Neural-network predictions for known or invented materials (not simulated directly).

ML-r2SCAN run on InAg3PdO4 (C2/c) finished: formation energy = -0.7 eV/atom
ML-r2SCAN run on Na4Zn3V3O12Cl (P-1, triclinic) finished: formation energy = -2.2 eV/atom
ML-r2SCAN+rVV10 run on Ba2LaCS (P4/mmm, tetragonal) finished: formation energy = -0.9 eV/atom
ML-r2SCAN run on YCoTeO6 (P-31c, trigonal) finished: formation energy = -2.0 eV/atom